Estimates from a network trained on simulations for known or invented materials (not first-principles results)

[ML-r2SCAN] Hf (P63/mmc), dilute Au impurity: heat of solution ΔH_sol from the pure element = -0.46 eV
[ML-r2SCAN] Na2Ca3(P2O7)2 (P-1) (remark: without LO-TO splitting): highest Γ-point phonon frequency = 1198 cm^-1
[ML-HSE06] La3BiO6 (Cmcm), Bi vacancy (remark: further charges may be stable): ε(0/−1) − Ev = 0.99 eV
[ML-r²SCAN+rVV10] SnIr2O6 (Pmma): shear modulus = 103 GPa
[ML-r2SCAN] NdVO4(11-21) slab (P6/mmm), from the bulk band edges (remark: 4f levels left out): E_vac − E_VBM = 7.54 eV
[ML-r²SCAN+rVV10] melt-quenched amorphous SiSeS (atomic ratio Si:Se:S = 9:85:6) (remark: a learned potential made the glass): formation energy per atom (E_form) = -0.03 eV/atom
[ML-HSE06 on a learned potential's paths] Ba2Bi2O5 (P21/c), Ba vacancy diffusion, ion charge: 2, path: the easiest: migration energy barrier = 1.02 eV
[ML-r²SCAN+rVV10 with HSE06 band edges] MgCdSn2Sb4 (I-4), Co on Sn's site (remark: further charges may be stable): ε(0/−1) − Ev = 0.19 eV
[ML-r2SCAN] Sc3Hf2B4N3(10-10) slab (P63/mmc): vacuum work function = 3.39 eV
[ML-r²SCAN with HSE06 band edges] CuGeO3 (Cmcm), vanadium atom occupying a Cu lattice site (remark: further charges may be stable): ε(0/−1) − Ev = 3.31 eV
[ML-HSE06 on a learned potential's paths] ZnF2 (I41/amd), F migration by the vacancy mechanism, charge: -1, path: the easiest: migration energy barrier = 0.33 eV
[ML-r2SCAN] SrLuAgSe3 (Cmcm), (001) surface, from the bulk band edges: E_vac − E_VBM = 4.98 eV